| Formula | Symmetry | Method | Plasma frequency [eV] |
|---|---|---|---|
| In4Cu3Au3 | P-62m | ML-DFT-r2SCAN | 6.19 |